Approximate values from a learned model for real and hypothetical materials.

We ran ML-DFT-r2SCAN on CaAcIO6 (space group C2) and found that its formation energy E_f calculated with spin–orbit coupling (SOC) is -2.11 eV/atom.
We ran ML-r2SCAN+U on CeCsF4 (space group Pnma) and found that its highest zone-center longitudinal optical phonon frequency is 422 cm^-1.
When AlInCo (space group I41/amd) is calculated with ML-DFT-r2SCAN, the σ_abs/V for a small spherical nanoparticle in water at λ = 400–700 nm is 12.5 μm²/μm³.
When Cu3Ir2Ca (space group C2/m) is calculated with ML-DFT-r2SCAN, the D(EF) with spin-orbit interaction is 0.547 per eV per atom.
We ran ML-DFT-r2SCAN on Al2Zn2Sr (space group I4/mmm) and found that its Debye velocity is 3.42 km s⁻¹.
When GeCr5Se8 (space group C2/m) is calculated with ML-DFT-r2SCAN, the slope of ln(magnetic moment) vs. ln(volume) is 0.39.
When amorphous P2O5–SnO2–Ga2O3 (39.7 mol% P2O5, 47.3 mol% SnO2, 13 mol% Ga2O3) is calculated with ML-r2SCAN+rVV10 (remark: a learned potential made the glass), the average cation CN is 4.64.
When KAu(ClO3)4 (space group C2) is calculated with ML-DFT-r2SCAN, the summed IR intensity ΣI_IR is 7912 km/mol.